Surrogate-model predictions for real and hypothetical materials.

[ML-DFT (r2SCAN)] Sc2PtGa in P4/mmm: K_0 = 112 GPa